Surrogate-model predictions for known or invented materials (not first-principles results).

As3TlO (space group Cmmm); ML-r²SCAN, quasi-harmonic to first order; average linear CTE at 300 K (r2SCAN) 20.4 ppm/K
a-Ge21As14S65; an ML model of a learned potential; dens. 2.59 g/cm³
amorphous In10S90; ML-r²SCAN with HSE06's shift (remark: a learned potential made the glass; this method failed a lab check); estimated Tauc gap 2.10 eV
lanthanum nickel telluride (LaNi3Te4) (space group Pm-3n); ML-r²SCAN, quasi-harmonic to first order; average linear CTE at 300 K (r2SCAN) 12.5 ppm/K
Li(110) on CaO(001) (rock salt structure); ML-r²SCAN+rVV10 (remark: this method failed a lab check); work of separation W_sep 0.66 J/m^2
PuZrSc3Cu2 (space group P-3m1), Cu and Pu on each other's sites, charge: 0; ML-r²SCAN; close anti-site pair energy 1.28 eV
Mg6Zr8Se21S8 (space group Pmmm); ML-r²SCAN and r²SCAN+rVV10; low-frequency dielectric constant 13.4
Pt3Sn(111) on HfSiO4(100) (zircon structure); ML-r²SCAN+rVV10 with HSE06 band edges; n-type Schottky barrier 3.18 eV
a-Si0.59Ca0.41O1.363N0.151; ML-r²SCAN+rVV10 (remark: a learned potential made the glass); tensile modulus 79 GPa
sodium tantalate/PbZr0.75Sn0.25O3 interface, coherently strained to (001)-oriented LSAT; an ML model of a dielectric-dependent hybrid + SOC (remark: this method failed a lab check); hole barrier from NaTaO3 into PbZr0.75Sn0.25O3 -1.21 eV
Cmc21 Cs2Se3(010) on I41/amd HfSiO4(110); ML-r²SCAN+rVV10 (remark: this method failed a lab check); work of separation W_sep 0.39 J/m^2
Cu2HgTiS4 (space group P-42m); ML-r²SCAN and r²SCAN+rVV10; low-frequency dielectric constant 11.4
vanadium tungsten oxide (VWO4) (space group Pna21), (010) slab; ML-r²SCAN+U; valence band maximum below the vacuum level 5.36 eV
YMn2GeC (space group Cm); ML-r²SCAN; estimated band-gap energy 0.00 eV
Y8Ni2P2RhSe10 (space group Cmmm), (010) slab; ML-r²SCAN; work function Φ 4.29 eV
ordered GeTe0.5S0.5 (space group R-3m), (10-14) slab; ML-RPBE; C adsorption energy (RPBE) 4.41 eV
Hg0.3125Mg0.6875Se0.9375Te0.0625/Hg0.0625Zn0.9375Se0.875Te0.125 interface, coherently strained to (001)-oriented GaSb; ML-HSE06 + SOC (remark: this method failed a lab check); hole barrier from Hg0.3125Mg0.6875Se0.9375Te0.0625 into Hg0.0625Zn0.9375Se0.875Te0.125 -0.56 eV
calcium hafnium tin oxide (Ca4Hf3SnO12) (space group Pm); ML-HSEsol; estimated band-gap energy 6.01 eV
SnTi3V2(PO4)6 (space group R3); ML-HSE; estimated band-gap energy 1.52 eV
a-Si73N27 (2.279 g/cc); ML-r²SCAN (remark: a learned potential made the glass); static dielectric constant ε0 13.7
a-Pb0.37Al0.31Sr0.23La0.09O0.843N0.238; ML-r²SCAN+rVV10 (remark: a learned potential made the glass); tensile modulus 57 GPa
chromium dioxide (100) [P42/mnm] on top of CuBSe2 (110) [I-42d]; ML-r²SCAN+rVV10 (remark: this method failed a lab check); work of separation W_sep 1.07 J/m^2
amorphous As6Ge3Te76Se15; an ML model of a learned potential; dens. 5.49 g/cm³
Rb16HCl12F3 (space group P21); ML-r²SCAN+rVV10; hole effective mass 25.6 mₑ
1L-GeS/rhodium (111); ML-r²SCAN+rVV10; unrelaxed work of adhesion 2.50 J/m^2
In0.875Al0.125As/InAs0.375P0.625 on GaSb(001); ML-HSE06 + SOC (remark: this method failed a lab check); hole barrier from In0.875Al0.125As into InAs0.375P0.625 0.10 eV
Na2WO4 (space group Fd-3m), (110) surface; ML-r²SCAN; surface energy 0.66 J/m^2
Fm-3m La(100) on Pnma SrZrO3(001); ML-r²SCAN+rVV10 (remark: this method failed a lab check); work of separation W_sep 1.50 J/m^2
hafnium cobalt gallium hydride (HfCoGaH2) (space group P63/mmc); ML-GGA-PBEsol; formation energy from the elements -0.42 eV per atom
Mg3Cd3Ag6Se5S4 (space group P-1), vacancy on the Mg sublattice (V_Mg), in the growth that favours it most; ML-r²SCAN+rVV10 with HSE06 band edges (remark: further charges may be stable); formation energy with the Fermi level at midgap 0.92 eV
BiSc4Ti3NbO16 (space group P-1); ML-r²SCAN; effective mass of electrons 3.2 mₑ
ThFeCo4 (space group P-6m2); ML-r²SCAN; formation energy from the elements -0.06 eV per atom